Machine-learning estimates, not calculations

Formula, Space group, System, Functional, Migration barrier [eV]
titanium dioxide, "P42/mnm, No. 136", "P interstitial migration, rutile, +1 charge state", surrogate r²SCAN, 1.09
germanium dioxide, "P42/mnm, No. 136", "Se–vacancy pair moving on the O sublattice, rutile, +2 charge state", estimated r²SCAN, 3.08